Estimates, from a fitted model

compound | ML-estimated volume per atom [Å³]
YbMnSn = 23
tetragonal RbYCl4 (#88) = 30
EuNi2 = 16.0
orthorhombic Ba3PCrO15 (#19) = 15.5
CaCu(OH)4·H2O = 8.7
B4P4H9O3F27 = 12.3
CoWC = 10.4
Mg3H14Mo3N2O16 = 10.6
TbTlS2F16 = 15.4
N2H10SbO4F = 9.0
RbSmAlF6 = 15.3
Sr3RbBe3B3O9F4 = 12.3
GdAuGa = 21
cubic Ca3AlBi (#221) = 30
Cs2Al9As2Ge = 24
YPF8 = 13.9
tetragonal SrMg3SiCl4 (#88) = 24
Sr3Be2P4H10O20 = 10.3
AuNd3O6 = 14.8
CaY2MnIrO9 = 12.1
BaSr4Cu2N4 = 22
CdH4Se2O5 = 12.1
Tm3Sn13Pd4 = 23
Nd6Al4Ga13 = 21
tetragonal CaBiSF (#129) = 22
trigonal SrIrPtO6 (#149) = 14.0
Sn4P3H6Ge2AgS12 = 20
rhombohedral KMgCl3 (#148) = 24
K4Mo3C3Se4N3O10 = 19.3
RbEuCl3 = 33
GaH5S4 = 16.6
Ba2SrCo4Ge4 = 21